Surrogate-model predictions

crystal	method	remark	interfacial work of separation [J/m^2]
Cu$_2$SnTe$_3$(010) on a K$_2$Pt(110) substrate	surrogate r2SCAN+rVV10	this method failed a lab check: work of separation	0.94
IrO$_2$(110) on a TaSi$_2$(10$\bar{1}$0) substrate	surrogate r2SCAN+rVV10	-	3.95
Co$_2$Al$_9$(001) on an Y$_3$Ge$_5$(001) substrate	surrogate r2SCAN+rVV10	-	2.27
Y$_2$BiO$_2$(103) on a LaCd(100) substrate	surrogate r2SCAN+rVV10	-	1.62
Fm-3m TiN(100) on Fm-3m TbTe(100)	surrogate r2SCAN+rVV10	-	0.93
Co$_2$MnSi(110) on a BiTaO$_4$(010) substrate	surrogate r2SCAN+rVV10	this method failed a lab check: work of separation	0.74
FeP$_2$(101) on a Ca$_3$Ti$_2$O$_7$(100) substrate	surrogate r2SCAN+rVV10	-	1.23
Al(001) on Y-ended YB2(11−21) (aluminium diboride structure)	surrogate r2SCAN+rVV10	this method has passed no lab check, and failed one on pairs that react	2
PaAs(100) on a SrIn$_2$P$_2$(0001) substrate	surrogate r2SCAN+rVV10	this method failed a lab check: work of separation	1.49
Pd$_{20}$Te$_7$(11$\bar{2}$0) on a MgBr$_2$(0001) substrate	surrogate r2SCAN+rVV10	this method failed a lab check: work of separation	0.31
Li$_2$Te(111) on a Ga$_2$AsP(001) [zincblende (100)] substrate	surrogate r2SCAN+rVV10	-	0.71
Sc(0001)/rock salt-type LiF(001) interface	surrogate r2SCAN+rVV10	this method failed a lab check: a work of adhesion's change between two substrates	0.59